Surrogate-model predictions

{"compound": "I-42m NiSi3P4(100) on I-4 ZnGa2S4(100)", "method": "estimated r²SCAN+rVV10", "work of separation [J/m²]": 1.01}
{"compound": "Sc(0001)/O-terminated PdCoO2(0001) stack", "method": "estimated r²SCAN+rVV10", "remark": "this method has passed no lab check, and failed one on pairs that react", "work of separation [J/m²]": 6.62}
{"compound": "Al(110) [Fm-3m] deposited on Zr3Te(110) [I-4]", "method": "estimated r²SCAN+rVV10", "work of separation [J/m²]": 3.86}
{"compound": "ThTe(110) [Pm-3m] deposited on GaN(11-20) [P6_3mc]", "method": "estimated r²SCAN+rVV10", "remark": "this method failed a lab check: work of separation", "work of separation [J/m²]": 1.89}
{"compound": "YZn(111) [Pm-3m] deposited on Cr(100) [Im-3m]", "method": "estimated r²SCAN+rVV10", "work of separation [J/m²]": 2.64}
{"compound": "UO3(110) [Pm-3m] deposited on CuInSe2(103) [I-42d]", "method": "estimated r²SCAN+rVV10", "work of separation [J/m²]": 0.66}
{"compound": "ScB12(110) [Fm-3m] deposited on Bi2Ir2O7(110) [Fd-3m]", "method": "estimated r²SCAN+rVV10", "work of separation [J/m²]": 3.9}
{"compound": "Mg(0001)/AlF3(10−10) stack", "method": "estimated r²SCAN+rVV10", "remark": "this method failed a lab check: a work of adhesion's change between two substrates", "work of separation [J/m²]": 0.67}
{"compound": "PrMg2(110) [Fd-3m] deposited on AgGaSe2(101) [I-42d]", "method": "estimated r²SCAN+rVV10", "remark": "this method failed a lab check: work of separation", "work of separation [J/m²]": 2.03}
{"compound": "Fd-3m ZnGa2O4(110) on R-3m NaHoS2(10-14)", "method": "estimated r²SCAN+rVV10", "work of separation [J/m²]": 1.03}
{"compound": "Mn2Au(001) [I4/mmm] deposited on CrSBr(001) [Pmmn]", "method": "estimated r²SCAN+rVV10", "remark": "this method failed a lab check: work of separation", "work of separation [J/m²]": 0.57}
{"compound": "Ta5B6(010) [Cmmm] deposited on Y2Si2O7(110) [C2/m]", "method": "estimated r²SCAN+rVV10", "remark": "this method failed a lab check: work of separation", "work of separation [J/m²]": 1.49}